According to ML-DFT-r2SCAN, Mg6Rh5Zn (space group Immm) has a Drude plasma frequency of 4.80 eV.
According to ML-DFT-r2SCAN, the (111) face of monoclinic Li<sub>2</sub>PbO<sub>2</sub> (space group C2/c) (from the bulk band edges) has an ionization potential (IP) of 4.48 eV.
According to ML-r2SCAN+rVV10, orthorhombic C<sub>7</sub>H<sub>8</sub>ClNOZn (space group P2<sub>1</sub>2<sub>1</sub>2<sub>1</sub>) has an elastic shear modulus of 6.1 GPa.
According to ML-r2SCAN+rVV10, triclinic Gd<sub>3</sub>Ga<sub>4</sub>Si<sub>2</sub>O<sub>4</sub>N<sub>7</sub> (space group P1) has an estimated energy band gap of 3.00 eV.
At the ML model of a learned potential level, a-SiAlLaON (22.9 at.% Si, 14.9 at.% Al, 2.4 at.% La, 35.9 at.% O and 23.9 at.% N) shows a specific mass of 3.10 g cm⁻³.
At the ML-r2SCAN+rVV10 with HSE06 band edges level, the Au(111)–CaO(110) interface shows a φ<sub>Bn</sub> of 2.85 eV.
According to ML-r2SCAN+D3, amorphous As31Te69 (remark: a learned potential made the glass) has an estimated gap without tail states of 0.93 eV.
According to ML-DFT-r2SCAN, monoclinic Al<sub>2</sub>Ge<sub>2</sub>O<sub>7</sub> (space group P2<sub>1</sub>/c) has an ε<sub>∞</sub> (r2SCAN) of 3.05.
At the ML-DFT-r2SCAN level, cubic Fe<sub>4</sub>NiGa (space group Fm-3m) shows a bulk modulus K of 166 GPa.
According to ML-DFT-r2SCAN, cubic Mg<sub>2</sub>Co<sub>6</sub>B (space group Fm-3m) has a bulk modulus K of 143 GPa.
According to ML-DFT-r2SCAN, monoclinic Tm(SO<sub>4</sub>)(OH) (space group P2<sub>1</sub>/c) has a m<sub>h</sub>* of 5.9 mₑ.
According to ML-r2SCAN+rVV10, a-IGTO (In:Ga:Sn = 42:34:24) (remark: a learned potential made the glass) has a ΔE<sub>form</sub> of -1.84 eV atom⁻¹.
At the ML-r2SCAN with HSE06 band edges level, N on S's site in Zn5Se4S (space group R3m) (remark: further charges may be stable) shows a (-/0) level relative to the valence band maximum of 0.10 eV.
According to ML-r2SCAN+rVV10, Pm-3m TbMg(100) on Pa-3 PtP2(100) (remark: this method failed a lab check) has a W<sub>sep</sub> of 3.62 J/m2.
According to an ML model of a learned potential, amorphous magnesium aluminum oxide (Mg<sub>0.58</sub>Al<sub>0.42</sub>O<sub>1.21</sub>) has a specific mass of 2.90 g cm⁻³.
At the ML-DFT-r2SCAN level, Zr5Te4 on ZnO(000-1) shows an interface energy E<sub>int</sub> of -2.93 J/m2.
At the ML-r2SCAN+rVV10 level, the (001) face of monoclinic Cs<sub>2</sub>MgZrTe<sub>4</sub> (space group C2/c) shows an ionization potential (IP) of 4.48 eV.
At the ML-PBE0 level, trigonal Sr<sub>3</sub>Mg<sub>8</sub>Mn(NO<sub>4</sub>)<sub>8</sub> (space group P-3) shows an estimated energy band gap of 5.45 eV.
At the ML-r2SCAN with HSE06 band edges level, P at the S position (P<sub>S</sub>) in triclinic ZnAl<sub>2</sub>Se<sub>3</sub>S (space group P1) (remark: further charges may be stable) shows a (-/0) level relative to the valence band maximum of 1.34 eV.
At the ML-DFT-HSE06 level, the (101) face of monoclinic K<sub>4</sub>Sr<sub>2</sub>SiP<sub>4</sub> (space group Cc) (from the bulk band edges) shows an ionization potential (IP) of 2.53 eV.
According to ML-HSE06 on a learned potential's paths, Bi diffusion via vacancies in tetragonal BiLi<sub>2</sub>O<sub>4</sub> (space group I4<sub>1</sub>/a) (ion charge: 2, path: the easiest) has a migration barrier E<sub>m</sub> of 1.86 eV.
At the ML-r2SCAN+rVV10 with HSE06 band edges level, the hexagonal Li<sub>3</sub>As(0001)/monoclinic V<sub>2</sub>O<sub>5</sub>(001) heterojunction shows a barrier height for holes going from Li<sub>3</sub>As to V<sub>2</sub>O<sub>5</sub> of 2.28 eV.
At the ML-HSE06 with spin–orbit coupling level, Al0.0625Ga0.9375As0.5625Sb0.4375/In0.25Ga0.75As on InP(110) (remark: this method failed a lab check) shows a barrier height for electrons going from Al<sub>0.0625</sub>Ga<sub>0.9375</sub>As<sub>0.5625</sub>Sb<sub>0.4375</sub> to In<sub>0.25</sub>Ga<sub>0.75</sub>As of -0.48 eV.
According to ML-DFT-r2SCAN, orthorhombic SrCa<sub>3</sub>Si<sub>8</sub>Se<sub>20</sub> (space group Cmce) has an effective mass of electrons of 1.31 mₑ.
At the ML-r2SCAN+rVV10 level, P213 CoSi(100) on P21/c La2SiO5(10-1) (remark: this method failed a lab check) shows a W<sub>sep</sub> of 1.12 J/m2.
According to ML-DFT-r2SCAN, tetragonal Rh<sub>5</sub>AuAl<sub>4</sub> (space group P4/mmm) has a bulk modulus K of 211 GPa.
At the ML-r2SCAN+rVV10 level, a bilayer of ZrVTe<sub>4</sub> (remark: this method failed a lab check) shows a work of separation W<sub>sep</sub> of 0.354 J/m2.
At the ML-DFT-r2SCAN level, the (10-11) face of rhombohedral Ti<sub>3</sub>S<sub>4</sub> (space group R-3) shows a r²SCAN adsorption energy of C of 3.24 eV.
At the ML-r2SCAN+rVV10 level, amorphous In68Ca22Ga10 oxide (remark: a learned potential made the glass) shows a ΔE<sub>form</sub> of -2.05 eV atom⁻¹.
At the ML-DFT-r2SCAN level, amorphous Al43N29Si21Zr7 oxide (remark: a learned potential made the glass) shows a DC dielectric constant of 7.36.
At the ML-r2SCAN+rVV10 level, trigonal Rb<sub>3</sub>HCl<sub>2</sub> (space group P-3m1) shows an effective mass of electrons of 0.63 mₑ.
At the ML-r2SCAN and r2SCAN+rVV10 level, hexagonal CsHoS<sub>2</sub> (space group P6<sub>3</sub>/mmc) shows a static dielectric constant of 11.3.